At the ML-r2SCAN+rVV10 with HSE06 band edges level, Mo3Te4(01-12) on top of Ag2SiO3(011) (remark: this method failed a lab check) shows an Ec − EF at the interface of 0.86 eV.
According to ML-hybrid DFT (HSE06), KRh2F11 (Fm-3m) has an estimated bandgap of 1.85 eV.